Rough figures, taken from calculations and perturbed at random.

In the case of interstitial hydrogen diffusion in 3C-SiC (1+ charge state), the three-dimensional migration energy from approximate DFT-r2SCAN is 0.67 eV.
Going by approximate r2SCAN with HSE06 band edges, the Schottky barrier height for holes for a ZrMo2 contact on AlN(0001) (remark: this method failed its lab check) should be 2.5 eV.
For S on P's site next to S on P's site in zinc-blende GaP (F-43m) (remark: the host may rearrange around S_P–S_P(0)), the pairing energy (neutral defects, positive if bound) at the approximate DFT-HSE06 level of theory is about 0.95 eV.
Checked the approximate r2SCAN (VASP, relaxed) segregation energy relative to the bulk for S_Ge at the a-Ti0.50(Si,Ge)0.50/Si0.5Ge0.5 contact (plane 2, site 4, 2 Ge + 2 Si neighbours, wide sample 7) and got -0.75 eV.
The short answer is that the approximate r2SCAN+rVV10 W_sep for P63/mmc Ti2AlC(0001) on Fd-3m MgRh2O4(111) (remark: this method failed a lab check: work of separation) is about 4.15 J m⁻².
Applied to Be on Ga's site next to a vacancy of As in zinc-blende GaAs (F-43m) (remark: v_As can rearrange into a lower defect), approximate DFT-HSE06 gives the pairing energy (p-type limit, E_F = E_v, positive if bound) as 1.16 eV.
At the approximate DFT-HSE06 level, the highest saddle-point energy for solute jumps for vacancy-assisted diffusion of substitutional fluorine on oxygen sites in α-quartz GeO2 (3+ charge state) (remark: The guest and the vacancy have formal charges of one sign, so they may repel, and be kept together only by the definition; In r2SCAN a form with the empty site further from the guest, or the host further rearranged, lies up to 0.2 eV below the lowest compact form) is 1.69 eV.
The predicted unrelaxed work of adhesion for monolayer PbI2 on NbS2, using approximate r2SCAN+rVV10, is 0.33 J m⁻².
System: Br as an interstitial at the interface of Si0.5Ge0.5 on Si(111) (1.95×10¹⁴ per cm²) (remark: another sort of site lies lower; the alloy is an ordered stand-in); functional: approximate DFT-HSE06; energy change on moving from the main interface site to an interstitial site in the bulk of silicon: 0.29 eV.
Turning to the GaAs/In0.3125Ga0.6875As0.5P0.5 heterojunction grown on GaAs(001), the approximate HSE06 + SOC hole barrier from the first layer into the second layer amounts to about -0.1 eV.
As for interstitial titanium diffusion in zinc-blende ZnTe (1+ charge state, unpaired electrons: 3), the three-dimensional migration energy with approximate DFT-HSE06 comes out at 1.41 eV.
Note on the carbon-vacancy pair (C_O–Va_O) in α-Al2O3: pairing energy (C_O[-] + Va_O[0] → (C_O–Va_O)[-], positive if bound) with approximate DFT-r2SCAN is 0.90 eV.
